Estimated by a model fitted to DFT

ML-predicted r2SCAN+rVV10 predicts that fcc Pt(111)/orthorhombic Ni3B(001) has a work of separation per unit area of 4.7 J/m².

ML-predicted r2SCAN+rVV10 gives pyrite-type CuS2(100)/rhombohedral CuInO2(11-20) (remark: this method failed a lab check: work of separation) a work of separation per unit area of 0.7 J/m².

ML-predicted r2SCAN+rVV10 predicts that tetragonal TiSb2(110)/tetragonal KAgO(101) (remark: this method failed a lab check: work of separation) has a work of separation per unit area of 0.9 J/m².

ML-predicted r2SCAN+rVV10 predicts that orthorhombic IrGe(001)/orthorhombic Na2PtO2(011) (remark: this method failed a lab check: work of separation) has a work of separation per unit area of 1 J/m².

ML-predicted r2SCAN+rVV10 predicts that hexagonal Ru(10-10)/rutile RuO2(101) has a work of separation per unit area of 3.5 J/m².

ML-predicted r2SCAN+rVV10 gives orthorhombic PtSi(100)/tetragonal CoSn2(110) a work of separation per unit area of 2.5 J/m².

ML-predicted r2SCAN+rVV10 gives cubic Ir(111)/α-AlAsO4(0001) (remark: this method failed a lab check: work of separation) a work of separation per unit area of 1 J/m².

ML-predicted r2SCAN+rVV10 gives fcc Co(111)/hexagonal Sr3GaN3(0001) (remark: this method failed a lab check: work of separation) a work of separation per unit area of 2.3 J/m².

ML-predicted r2SCAN+rVV10 predicts that cubic ThN(100)/hexagonal LaSeF(10-10) (remark: this method failed a lab check: work of separation) has a work of separation per unit area of 0.9 J/m².

ML-predicted r2SCAN+rVV10 predicts that orthorhombic Na2S5(011)/rock-salt HoN(100) has a work of separation per unit area of 0.5 J/m².

ML-predicted r2SCAN+rVV10 predicts that hexagonal ZrB2(0001)/orthorhombic FeB(110) has a work of separation per unit area of 4.1 J/m².

ML-predicted r2SCAN+rVV10 predicts that β-Ta2N(0001)/cubic HoTl(110) has a work of separation per unit area of 3.4 J/m².